ML-r2SCAN+rVV10 predicts that MgSb2O6(100) (P42/mnm) covered by NiSb2(010) (Pnnm) (remark: this method failed a lab check) has an ideal work of separation (W_sep) of 0.99 J/m^2.